Machine-learning estimates for materials that may not exist (not first-principles results)

ML-r2SCAN+rVV10 predicts that CuRbSe3Th (space group Cmcm, orthorhombic) has a heat of formation of -1.6 eV/atom.
ML-r2SCAN meta-GGA predicts that HfGaCo5PtSe (space group F-43m) has a modulus of elasticity in shear of 49 GPa.
ML-r2SCAN meta-GGA predicts that CoNiGe4 (space group Imm2) has a modulus of elasticity in shear of 59 GPa.
ML-DFT-LDA predicts that AgAl3Li (space group I-4m2, tetragonal) has a bulk elastic modulus of 79 GPa.
ML-r2SCAN meta-GGA gives As2Ba3O6 (space group P-1, triclinic) a bulk elastic modulus of 45 GPa.
ML-r2SCAN+rVV10 with HSE06 band edges predicts that a NbB(010) contact to YInO3(10-10) (remark: this method failed a lab check) has an n-type Schottky barrier of 0.2 eV.
ML-r2SCAN meta-GGA gives Er3Ir2Mn3Ru6W3 (space group P-3, trigonal) a bulk elastic modulus of 198 GPa.
ML-r2SCAN meta-GGA predicts that a neutral O vacancy in Rh2Mo3O12 (space group Cmmm) (O-rich) has an E_form of 2.9 eV.
ML-r2SCAN with HSE06 band edges gives a native oxygen interstitial in Lu2Si2O7 (lutetium disilicate) (space group P21/c, monoclinic) (Δμ at the growth limit of lowest defect ΔHf) (remark: further charges may be stable) a formation energy with the Fermi level at midgap of 1.6 eV.
ML-HSE06 with spin–orbit coupling predicts that Si0.375Ge0.625/AlP0.25Sb0.75 on InP(001) (remark: this method failed a lab check) has a conduction-band offset (second layer minus the first layer) of 0.5 eV.
ML-r2SCAN+rVV10 gives amorphous B0.59Mg0.31Si0.1O1.01N0.25 (remark: a learned potential made the glass) a mass density of 2.4 g cm⁻³.
ML-r2SCAN meta-GGA predicts that Ba6Li2O24Pa6Th (space group I4/mmm, tetragonal) has an ε(0) of 26.